Estimates for ideal, clean interfaces

estimated r2SCAN+rVV10 run on Pm-3m ScPt3(110) on P-4m2 Si3Ge(112) [diamond structure (110)] (remark: this method failed a lab check: work of separation) finished: work of separation = 4.26 J/m²
estimated r2SCAN+rVV10 run on P63/mcm Nb5N6(0001) on R-3m Bi2Te3(0001) (remark: this method failed a lab check: work of separation) finished: work of separation = 1.46 J/m²
estimated r2SCAN+rVV10 run on hexagonal MoTe2(0001) deposited on tetragonal CdZnTe2(112) [zincblende (110)] finished: work of separation = 0.23 J/m²
estimated r2SCAN+rVV10 run on antiperovskite Ti3AlC(110) deposited on hcp Er(0001) finished: work of separation = 3.37 J/m²
estimated r2SCAN+rVV10 run on cubic LaRh2(111) deposited on oP10-CrB4(001) finished: work of separation = 3.2 J/m²
estimated r2SCAN+rVV10 run on I4/mmm TiGa3(101) on P42/mnm Ti2N(110) finished: work of separation = 3.85 J/m²
estimated r2SCAN+rVV10 run on R-3m Sb(0001) on P63/mmc LiNbO2(0001) (remark: this method failed a lab check: work of separation) finished: work of separation = 0.51 J/m²
estimated r2SCAN+rVV10 run on monoclinic Li3TaO4(001) deposited on cubic Ba2MgWO6(100) finished: work of separation = 2.29 J/m²